Re3Ni (space group Pm-3n)
functional: ML-r²SCAN
imaginary relative permittivity (2nk) at 633 nm: 39

Ge3Ni17Ga10 (space group P-3m1)
functional: ML-r²SCAN
energy by which FM order is favored over the best competing order: 0 meV per magnetic atom